{"compound": "cubic AgNPdZr", "space_group": "#216", "method": "ML-r²SCAN", "predicted Eg [eV]": 0.00}
{"compound": "Cd(0001)/MgF2(101) interface", "method": "ML-r²SCAN+rVV10", "remark": "this method failed a lab check", "W_sep [J/m^2]": 0.35}